{"formula": "ZrSi₂(021)/GdAlO₃(100) interface", "xc": "ML-r2SCAN+rVV10", "remark": "this method failed a lab check", "work of separation [J/m²]": 1.26}
{"formula": "Ag₂ZnSnS₄(001)/LiCoO₂(101̄4) interface", "xc": "ML-r2SCAN+rVV10", "remark": "this method failed a lab check", "work of separation [J/m²]": 0.72}
{"formula": "KCuO₂(110)/PtAl(100) interface", "xc": "ML-r2SCAN+rVV10", "remark": "this method failed a lab check", "work of separation [J/m²]": 1.42}
{"formula": "Bi₂Ti₄O₁₁(201̄)/YOF(0001) interface", "xc": "ML-r2SCAN+rVV10", "remark": "this method failed a lab check", "work of separation [J/m²]": 0.55}
{"formula": "InVO₄(011)/cubic GaN(110) interface", "xc": "ML-r2SCAN+rVV10", "remark": "this method failed a lab check", "work of separation [J/m²]": 1.33}
{"formula": "YB₁₂(110)/Cu₂CdSnS₄(001) interface", "xc": "ML-r2SCAN+rVV10", "remark": "this method failed a lab check", "work of separation [J/m²]": 1.57}
{"formula": "ZrOS(110)/CaMg₂N₂(101̄1) interface", "xc": "ML-r2SCAN+rVV10", "remark": "this method failed a lab check", "work of separation [J/m²]": 1.09}
{"formula": "Immm CsO(011) on Fm-3m GeTe(100)", "xc": "ML-r2SCAN+rVV10", "remark": "this method failed a lab check", "work of separation [J/m²]": 0.33}
{"formula": "P63/mmc Ti(0001) on F-43m BeTe(110)", "xc": "ML-r2SCAN+rVV10", "remark": "this method failed a lab check", "work of separation [J/m²]": 2.03}
{"formula": "CuBSe₂(101)/RbErS₂(101̄4) interface", "xc": "ML-r2SCAN+rVV10", "remark": "this method failed a lab check", "work of separation [J/m²]": 0.72}
{"formula": "Fm-3m YH2(110) on Fm-3m TbAs(100)", "xc": "ML-r2SCAN+rVV10", "remark": "this method failed a lab check", "work of separation [J/m²]": 1.10}
{"formula": "zinc-blende BN(110)/La₂Si₂O₇(011) interface", "xc": "ML-r2SCAN+rVV10", "remark": "this method failed a lab check", "work of separation [J/m²]": 0.88}